amorphous Si85Ba15 oxide by ML-r²SCAN+rVV10 (remark: a learned potential made the glass) -> Young's modulus (Y) 58 GPa
Pt2FeSi3 in Amm2, (001) surface by ML-RPBE -> N adsorption energy (RPBE) 0.22 eV
NdGa3(BO3)4 in P1 by ML-r2SCAN -> optical dielectric constant 3.37
Ba8Rh3Au in C2/m, (20-1) surface by ML-RPBE -> O adsorption energy (RPBE) -1.52 eV